Approximate values from a learned model for materials that may not exist.

With ML-r2SCAN+rVV10, we obtain for Co(0001) on a Ta2Si(101) substrate (remark: this method failed a lab check) an ideal work of separation (W_sep) of 4.47 J/m².
Calculations on Sn(100) on an IrO2(100) substrate with ML-r2SCAN+rVV10 (remark: this method failed a lab check) yield an ideal work of separation (W_sep) of 2.37 J/m².
Calculations on Pb(111) on a ReO3(110) substrate with ML-r2SCAN+rVV10 (remark: this method failed a lab check) yield an ideal work of separation (W_sep) of 0.60 J/m².
With ML-r2SCAN+rVV10, we obtain for Zn(0001) on a CaO(001) substrate (remark: this method failed a lab check) an ideal work of separation (W_sep) of 0.75 J/m².
Calculations on Pd(111) on Ta-ended Ta2B(001) (CuAl2 structure) with ML-r2SCAN+rVV10 (remark: this method failed a lab check) yield an ideal work of separation (W_sep) of 5.52 J/m².
Calculations on Ni(001) on a ZrN(110) substrate with ML-r2SCAN+rVV10 (remark: this method failed a lab check) yield an ideal work of separation (W_sep) of 3.72 J/m².
With ML-r2SCAN+rVV10, we obtain for Cu3Au(111) on an YF3(010) substrate (remark: this method failed a lab check) an ideal work of separation (W_sep) of 0.39 J/m².
Calculations on Os(0001) on a RuO2(101) substrate with ML-r2SCAN+rVV10 (remark: this method failed a lab check) yield an ideal work of separation (W_sep) of 2.97 J/m².
Calculations on Cu(111) on an Al-terminated Ti3AlC2(0001) substrate with ML-r2SCAN+rVV10 (remark: this method failed a lab check) yield an ideal work of separation (W_sep) of 3.32 J/m².
With ML-r2SCAN+rVV10, we obtain for Fe(110) on a Re-terminated ReB2(0001) substrate (remark: this method failed a lab check) an ideal work of separation (W_sep) of 5.27 J/m².
Calculations on TiN(001) on a polar orthorhombic hafnia-type HfO2(100) substrate with ML-r2SCAN+rVV10 (remark: this method failed a lab check) yield an ideal work of separation (W_sep) of 1.60 J/m².
With ML-r2SCAN+rVV10, we obtain for Ta(110) on a Mo-terminated MoB2(0001) substrate (remark: this method failed a lab check) an ideal work of separation (W_sep) of 5.52 J/m².